| compound | method | remark | density [g/cm³] |
|---|---|---|---|
| amorphous S0.48Te0.41As0.11 | ML-r2SCAN+rVV10 | a learned potential made the glass | 4.16 |
| amorphous Zr0.46Sn0.29In0.25O1.88 | ML-r2SCAN+rVV10 | a learned potential made the glass | 6.09 |
| amorphous Ge0.54Zr0.18Ta0.16Y0.12O2.02 | ML-r2SCAN+rVV10 | a learned potential made the glass | 5.14 |
| amorphous Te50B40Sr10 oxide | ML-r2SCAN+rVV10 | a learned potential made the glass | 4.52 |
| amorphous Si0.45Al0.28La0.17Zr0.1O1.78 | ML-r2SCAN+rVV10 | a learned potential made the glass | 3.62 |
| amorphous Hf0.82Te0.18Ox | ML-r2SCAN+rVV10 | a learned potential made the glass | 8.53 |
| amorphous Si0.72Ti0.28O2 | ML-r2SCAN+rVV10 | a learned potential made the glass | 2.50 |
| amorphous Al0.51Pb0.49O1.25 | ML-r2SCAN+rVV10 | a learned potential made the glass | 6.18 |
| amorphous Zn0.6La0.2Sn0.2O1.3 | ML-r2SCAN+rVV10 | a learned potential made the glass | 6.08 |
| amorphous In0.45Zn0.4Al0.15O1.3 | ML-r2SCAN+rVV10 | a learned potential made the glass | 5.90 |
| amorphous Al39As34Se27 | ML-r2SCAN+rVV10 | a learned potential made the glass | 4.09 |
| amorphous Te0.57In0.22Ta0.21 | ML-r2SCAN+rVV10 | a learned potential made the glass | 7.07 |
| amorphous Zr0.55Al0.41Hf0.04O1.8 | ML-r2SCAN+rVV10 | a learned potential made the glass | 4.91 |
| amorphous Co83Si13P4 | ML-DFT (r2SCAN) | a learned potential made the glass | 8.17 |
| amorphous Ge0.53In0.22Se0.2Te0.05 | ML-r2SCAN+rVV10 | a learned potential made the glass | 5.54 |
| amorphous In44Sn39Ge17 oxide | ML-r2SCAN+rVV10 | a learned potential made the glass | 6.39 |
| amorphous Nb0.73B0.23P0.04 | ML-DFT (r2SCAN) | a learned potential made the glass | 7.65 |
| amorphous La47Hf21Al18Lu14 oxide | ML-r2SCAN+rVV10 | a learned potential made the glass | 6.86 |
| amorphous Al53Ta35Bi12 oxide | ML-r2SCAN+rVV10 | a learned potential made the glass | 6.03 |
| amorphous Se0.56Si0.21As0.16Ge0.07 | ML-r2SCAN+rVV10 | a learned potential made the glass | 3.70 |
| melt-quenched amorphous Sn-Ga-Zn-O (cation ratio Sn:Ga:Zn = 65:24:11) | ML-r2SCAN+rVV10 | a learned potential made the glass | 6.28 |
| amorphous Zn0.69Ga0.16W0.15O1.38 | ML-r2SCAN+rVV10 | a learned potential made the glass | 5.87 |
| amorphous Te0.55Ge0.36Sb0.09 | ML-r2SCAN+rVV10 | a learned potential made the glass | 5.61 |
| amorphous As0.48Se0.38Si0.1P0.04 | ML-r2SCAN+rVV10 | a learned potential made the glass | 4.12 |
| amorphous Al22Lu48S30 | ML-r2SCAN+rVV10 | a learned potential made the glass | 8.36 |
| amorphous Si87Al13 oxynitride with 84% N | ML-r2SCAN+rVV10 | a learned potential made the glass | 3.00 |
| amorphous Te0.77Se0.18Ga0.05 | ML-r2SCAN+rVV10 | a learned potential made the glass | 5.50 |
| amorphous Sr0.42Ti0.21Si0.21Al0.16O1.5 | ML-r2SCAN+rVV10 | a learned potential made the glass | 3.70 |
| amorphous silicon calcium boron aluminum oxynitride (Ca/(Si+Ca+B+Al) = 0.33, B/(Si+Ca+B+Al) = 0.15, Al/(Si+Ca+B+Al) = 0.09, N/(N+O) = 0.34) | ML-r2SCAN+rVV10 | a learned potential made the glass | 2.75 |
| amorphous Ni0.78La0.22 | ML-DFT (r2SCAN) | a learned potential made the glass | 8.14 |
| amorphous Sn79Ga15In6 oxide | ML-r2SCAN+rVV10 | a learned potential made the glass | 6.47 |
| amorphous silicon boron oxynitride (B/(Si+B) = 0.06, N/(N+O) = 0.51) | ML-r2SCAN+rVV10 | a learned potential made the glass | 2.68 |